Estimated by a model fitted to DFT

When Fm3̄m SrTe(100)/P6₃mc ZnO(101̄0) is calculated with ML-r²SCAN+rVV10, the separation work is 0.88 J m-2. When Fm3̄m ZrN(100)/P4/mcc TaTe₄(110) is calculated with ML-r²SCAN+rVV10, the separation work is 0.93 J m-2. We ran ML-r²SCAN+rVV10 on Cmcm Nb₂B₃(010)/P4₂/mnm MgH₂(100) (remark: this method failed a lab check: work of separation) and found that its separation work is 1.92 J m-2. We ran ML-r²SCAN+rVV10 on P-6m2 TaN(11-20) on C2/c BiO2(111) (remark: this method failed a lab check: work of separation) and found that its separation work is 6.06 J m-2. When I4/m Nb5Se4(110) on P63mc CuI(11-20) is calculated with ML-r²SCAN+rVV10 (remark: this method failed a lab check: work of separation), the separation work is 0.42 J m-2. When Ima2 Ca2Ga2O5(010) on R-3c TeO3(01-12) is calculated with ML-r²SCAN+rVV10, the separation work is 2.2 J m-2. We ran ML-r²SCAN+rVV10 on Fd-3m YPt2(110) on Pnma CaTiO3(001) (remark: this method failed a lab check: work of separation) and found that its separation work is 1.75 J m-2. We ran ML-r²SCAN+rVV10 on P6₃/mmc Dy(0001)/Pmn2₁ WTe₂(001) and found that its separation work is 1.73 J m-2.